Machine-learning estimates, not calculations

ML-estimated hybrid DFT (HSE06) run on hexagonal GaN, defect pair of Y substituting for Ga and La substituting for Ga (Y_Ga–La_Ga) (remark: shallow levels aren't counted) finished: (+1/0) CTL above the VBM = 0.23 eV
ML-hybrid DFT (HSE06) run on 4H-SiC (P6_3mc), defect pair of the K interstitial and the H interstitial (K_i–H_i) finished: binding energy of the complex (H_i• + K_i• → (H_i-K_i)••, positive if bound) = 0.02 eV
estimated hybrid DFT (HSE06) run on HfO2 (Pca21), Be on Hf's site next to interstitial Ni (remark: shallow levels aren't counted) finished: (-2/-4) CTL above the VBM = 5.81 eV
ML-hybrid DFT (HSE06) run on w-AlN, defect pair of B substituting for Al and As substituting for Al (B_Al–As_Al) (remark: shallow levels aren't counted) finished: (+2/0) CTL above the VBM = 3.03 eV
estimated hybrid DFT (HSE06) run on B1 MgO, defect pair of Y substituting for Mg and Ti substituting for Mg (Y_Mg–Ti_Mg) finished: binding energy of the complex (Fermi level in the middle of the gap, positive if bound) = -0.36 eV
ML-hybrid DFT (HSE06) run on ordered Hf0.5Zr0.5O2 (Pc), defect pair of Cu substituting for Hf and Al substituting for Zr (Cu_Hf–Al_Zr), an ordered alloy finished: binding energy of the complex (Fermi level at the conduction band minimum, positive if bound) = -0.01 eV